Estimated by a model fitted to DFT

A Co interstitial adjacent to a Na interstitial in diamond cubic Si was studied in ML-estimated DFT-HSE06, where its pairing energy for Fermi level at the valence band maximum (energy cost of separating the pair) equals -0.28 eV.
Within ML-DFT-HSE06, a Cr interstitial adjacent to a Fe interstitial in theta-Al2O3 (remark: shallow levels aren't counted) is found to have a (1+/0) level relative to the valence band maximum of 4.79 eV.
Within ML-DFT-HSE06, interstitial Cu next to interstitial Li in α-quartz SiO2 (P3221) is found to have a pairing energy for Cu_i (q = -1) + Li_i (q = +1) -> (Cu_i-Li_i) (q = 0) (energy cost of separating the pair) of 1.95 eV.
A Lu atom occupying a Hf lattice site adjacent to a S atom occupying an O lattice site in HfO2 (No. 29) was studied in surrogate DFT-HSE06 (remark: shallow levels aren't counted), where its (1−/2−) level relative to the valence band maximum equals 5.89 eV.
A vacancy of C next to interstitial Mn in C (Fd-3m) was studied in ML-estimated DFT-HSE06 (remark: shallow levels aren't counted), where its (2+/1+) level relative to the valence band maximum equals 0.54 eV.
An Al atom occupying a Ti lattice site adjacent to a S atom occupying an O lattice site in rutile O2Ti was studied in surrogate DFT-HSE06 (remark: shallow levels aren't counted), where its (1+/1−) level relative to the valence band maximum equals 1.64 eV.
Within estimated DFT-HSE06, a Lu atom occupying an Y lattice site adjacent to a Na interstitial in bixbyite O3Y2 is found to have a pairing energy for Lu_Y (q = 0) + Na_i (q = -1) -> (Lu_Y-Na_i) (q = -1) (energy cost of separating the pair) of 0.26 eV.
Within surrogate DFT-HSE06, Zn on Ga's site next to interstitial Cl in beta-Ga2O3 (C2/m) (remark: shallow levels aren't counted) is found to have a (1−/2−) level relative to the valence band maximum of 4.03 eV.
Within ML-DFT-HSE06, migration of the Pt interstitial in bulk 2H-Se2W (No. 194) (2+ charge state) is found to have a migration barrier of 1.32 eV.
Within ML-predicted DFT-r2SCAN, migration of the Si interstitial in zinc-blende TeZn (No. 216) (2+ charge state) is found to have a migration barrier of 0.71 eV.
Ca on Al's site next to Lu on La's site in rhombohedral LaAlO3 (R-3c) was studied in estimated DFT-HSE06 (remark: shallow levels aren't counted), where its (0/1−) level relative to the valence band maximum equals 0.65 eV.
Within ML-predicted DFT-HSE06, a Be atom occupying a Ge lattice site adjacent to an O vacancy in α-quartz GeO2 (remark: shallow levels aren't counted) is found to have a (1−/2−) level relative to the valence band maximum of 4.41 eV.
Within surrogate DFT-HSE06, a Lu atom occupying a Sn lattice site adjacent to a Si atom occupying an O lattice site in rutile O2Sn (No. 136) is found to have a pairing energy for Lu_Sn (q = -1) + Si_O (q = +1) -> (Lu_Sn-Si_O) (q = 0) (energy cost of separating the pair) of 0.99 eV.
A F atom occupying an O lattice site adjacent to a Ni interstitial in cubic In2O3 was studied in ML-estimated DFT-HSE06, where its pairing energy for neutral pair from neutral constituents (energy cost of separating the pair) equals 0.14 eV.
Re on Zn's site next to Se on O's site in InGaZnO4 (P2/m) (an ordered alloy) was studied in ML-estimated DFT-HSE06, where its pairing energy for Re_Zn (q = +3) + Se_O (q = 0) -> (Re_Zn-Se_O) (q = +3) (energy cost of separating the pair) equals 0.01 eV.
Within ML-DFT-HSE06, a P atom occupying a C lattice site adjacent to a Zr atom occupying a Si lattice site in 4H-CSi is found to have a pairing energy for P_C (q = +1) + Zr_Si (q = 0) -> (P_C-Zr_Si) (q = +1) (energy cost of separating the pair) of 0.18 eV.
A Li atom occupying an In lattice site adjacent to a N atom occupying a P lattice site in zinc-blende InP was studied in ML-DFT-HSE06 (remark: shallow levels aren't counted), where its (1−/2−) level relative to the valence band maximum equals 0.39 eV.
Migration of the Sn interstitial in zircon-type O4SiZr (No. 141) (neutral charge state) was studied in ML-estimated DFT-r2SCAN, where its migration barrier equals 0.49 eV.
A C atom occupying a Zr lattice site adjacent to a vanadium interstitial in monoclinic O2Zr (No. 14) was studied in surrogate DFT-HSE06 (remark: shallow levels aren't counted), where its (1−/2−) level relative to the valence band maximum equals 4.23 eV.
A C interstitial adjacent to a H interstitial in wurtzite OZn was studied in surrogate DFT-HSE06, where its pairing energy for C_i (q = +2) + H_i (q = +1) -> (C_i-H_i) (q = +3) (energy cost of separating the pair) equals -0.73 eV.
An O atom occupying an As lattice site adjacent to a P atom occupying a Ga lattice site in cubic AsGa was studied in ML-estimated DFT-HSE06, where its pairing energy for O_As (q = +1) + P_Ga (q = 0) -> (O_As-P_Ga) (q = +1) (energy cost of separating the pair) equals 1.79 eV.
P-vacancy-assisted migration of P-site O in zinc-blende GaP (No. 216) (2+ charge state) was studied in ML-estimated DFT-r2SCAN, where its migration barrier equals 2.66 eV.
Migration of the Ar interstitial in zircon-type HfO4Si (No. 141) (neutral charge state) was studied in ML-estimated DFT-r2SCAN, where its migration barrier equals 0.15 eV.
Within ML-DFT-HSE06, a vacancy of Si next to interstitial K in zinc-blende SiGe (F-43m) (an ordered alloy) is found to have a pairing energy for V_Si (q = -2) + K_i (q = +1) -> (V_Si-K_i) (q = -1) (energy cost of separating the pair) of 1.33 eV.
A Ca atom occupying an Al lattice site adjacent to a P atom occupying an As lattice site in cubic AlAs was studied in estimated DFT-HSE06, where its pairing energy for Ca_Al (q = +1) + P_As (q = 0) -> (Ca_Al-P_As) (q = +1) (energy cost of separating the pair) equals 0.36 eV.
An In atom occupying a Be lattice site adjacent to a Na interstitial in bromellite (BeO) was studied in surrogate DFT-HSE06, where its pairing energy for Fermi level in the middle of the gap (energy cost of separating the pair) equals -0.73 eV.
A C atom occupying a Si lattice site adjacent to a Mg atom occupying a Si lattice site in beta-N4Si3 was studied in ML-DFT-HSE06 (remark: shallow levels aren't counted), where its (0/1−) level relative to the valence band maximum equals 0.94 eV.
A F interstitial adjacent to a Li interstitial in wurtzite GaN (No. 186) was studied in estimated DFT-HSE06, where its pairing energy for Fermi level in the middle of the gap (energy cost of separating the pair) equals 0.91 eV.
Within surrogate DFT-HSE06, a Li atom occupying an Al lattice site adjacent to a Mn atom occupying an Al lattice site in w-AlN (remark: shallow levels aren't counted) is found to have a (0/1−) level relative to the valence band maximum of 1.74 eV.
Within ML-DFT-HSE06, Ag on Zn's site next to O on S's site in zinc-blende ZnS (F-43m) is found to have a pairing energy for neutral pair from neutral constituents (energy cost of separating the pair) of 0.57 eV.
Within ML-predicted DFT-HSE06, migration of the Ga interstitial in rhombohedral LiO3Ta (No. 161) (1+ charge state) is found to have a migration barrier of 1.05 eV.
B on Hf's site next to a vacancy of O in HfZrO4 (Pc) (an ordered alloy) was studied in ML-predicted DFT-HSE06, where its pairing energy for B_Hf (q = -2) + V_O (q = -1) -> (B_Hf-V_O) (q = -3) (energy cost of separating the pair) equals 0.85 eV.